Surrogate-model predictions

Q: What does ML-predicted HSE06 give for substitutional Y on the Al sublattice beside substitutional Ga on the O sublattice in α-Al2O3?
A: The binding energy, neutral complex from neutral partners is 0.59 eV.

Q: What does ML-HSE06 give for substitutional Lu on the Hf site with the Zr_Hf substitutional defect as its nearest neighbour in polar orthorhombic HfO2?
A: The binding energy of the complex formed via Lu_Hf(0) + Zr_Hf(0) → Lu_Hf–Zr_Hf(0) is -0.01 eV.

Q: What does ML-predicted HSE06 give for Sr at a site normally held by Ga with an interstitial Fe atom as its nearest neighbour in wurtzite GaN (P63mc)?
A: The binding energy evaluated at mid-gap is 0.79 eV.

Q: What does ML-HSE06 give for a B_Si substitution next to an O atom occupying a Si site in diamond cubic Si (Fd-3m)?
A: The stabilization energy of the pair in B_Si(-1) + O_Si(0) → B_Si–O_Si(-1) is 0.37 eV.

Q: What does surrogate HSE06 give for Li on the C site next to a Cr_i interstitial in 4H-SiC?
A: The complex binding energy for total charge -2 is 2.61 eV.

Task: estimate the ML-HSE06 result for Be substituting for Zr adjacent to one La atom in place of a host Zr atom in monoclinic ZrO2.
Answer: association energy for Be_Zr(0) + La_Zr(-1) → Be_Zr–La_Zr(-1) 1.51 eV

Task: estimate the ML-predicted HSE06 result for the Si_In-N_i complex in bixbyite In2O3.
Answer: binding energy of the pair in charge state 0 1.46 eV